Machine-learning estimates (not simulated directly)

a-Ge40Si12Te14S34 (at.%)
functional: ML-r²SCAN+rVV10
remark: a learned potential made the glass
formation energy per atom: -0.19 eV/atom

Cu(110)–1L antimonene interface
functional: ML-r²SCAN+rVV10 with HSE06 band edges
remark: this method failed a lab check
barrier height ΦBn: 0.67 eV

Ccce AuSn4(110) on P41212 TeO2(110)
functional: ML-r²SCAN+rVV10 with HSE06 band edges
remark: this method failed a lab check
barrier height ΦBn: 1.79 eV

triclinic Y3NCl6 [No. 2]
functional: ML-r²SCAN and HSE06
ε(0): 8.6

orthorhombic VCoO4 [No. 74]
functional: ML-r²SCAN+U
me*: 1.79 m0

a-(P2O5)0.433(TiO2)0.425(Y2O3)0.142
functional: ML-r²SCAN+rVV10
remark: a learned potential made the glass
formation energy per atom: -2.95 eV/atom

rhombohedral Co9Zr2Ga(10-11) [No. 166]
functional: ML-r2SCAN
surface formation energy: 2.14 J/m²

Au(111) on CaZrO3(001) (orthorhombic perovskite structure)
functional: ML-r²SCAN+rVV10
remark: this method failed a lab check
ideal work of separation: 0.84 J/m²

a-Si0.56Ta0.44O1.377N0.562
functional: ML-r2SCAN
remark: a learned potential made the glass
estimated bandgap with tail states: 2.49 eV

amorphous Zn60W22Ge18 oxide
functional: ML-r²SCAN+rVV10
remark: a learned potential made the glass
elastic modulus (E): 66 GPa

monoclinic TaMn5C3(010) [No. 12]
functional: ML-RPBE
RPBE Ead(OH): -1.11 eV

W(110)–1L WSe2 interface
functional: ML-r²SCAN+rVV10
energy per unit area to separate the interface into unrelaxed slabs: 1.26 J/m²